Machine-learning estimates for possibly hypothetical materials

When tetragonal B1 Co1 Ti4 in P4/mcc is calculated with ML-r²SCAN, the ε<sub>2</sub> at 1.5 eV excluding the intraband (Drude) term is 28.5.

When tetragonal Ge3 Mn1 Nd1 in I4mm is calculated with ML-r²SCAN, the ε<sub>2</sub> at 1.5 eV excluding the intraband (Drude) term is 30.9.

When Sc4CS3 in Cmmm is calculated with ML-r²SCAN, the ε<sub>2</sub> at 1.5 eV excluding the intraband (Drude) term is 4.01.

We ran ML-r²SCAN on orthorhombic Mg1 Sr6 Zn5 in Cmmm and found that its ε<sub>2</sub> at 1.5 eV excluding the intraband (Drude) term is 9.2.

We ran ML-r²SCAN on orthorhombic Au1 La2 Pd1 in Pmc2<sub>1</sub> and found that its ε<sub>2</sub> at 1.5 eV excluding the intraband (Drude) term is 19.5.

We ran ML-r2SCAN+rVV10 on tetragonal In1 K1 Pt4 Zn2 in P4mm and found that its ε<sub>2</sub> at 1.5 eV excluding the intraband (Drude) term is 19.7.

We ran ML-r²SCAN on tetragonal Ir2 Mg1 Ni1 in P4/mmm and found that its ε<sub>2</sub> at 1.5 eV excluding the intraband (Drude) term is 35.6.

We ran ML-r²SCAN on monoclinic In3 Ni1 in C2/m and found that its ε<sub>2</sub> at 1.5 eV excluding the intraband (Drude) term is 35.8.